Calculated results with some random noise added

approximate HSE predicts that the $\mathrm{Ti_{Hf}}$–$\mathrm{Sr_{Hf}}$ center in ferroelectric orthorhombic HfO$_{2}$ (remark: the host may rearrange around Sr_Hf–Ti_Hf(0)) has a (2-/0) thermodynamic transition level above the valence band edge of 1.68 eV.
approximate HSE predicts that the $\mathrm{N_{C}}$–$\mathrm{Be_{Si}}$ center in 4H-SiC (P6$_{3}$mc) has a pairing energy ($\mathrm{Be_{Si}}$′′ + $\mathrm{N_{C}}^{•}$ → ($\mathrm{Be_{Si}}$-$\mathrm{N_{C}}$)′, positive = bound) of 1.87 eV.